{"formula": "Al₇Ni₆Tb₂LiB₂", "sg": "Cmmm, no. 65", "xc": "ML-r²SCAN", "ρ(300 K) [μΩ-cm]": 21.2}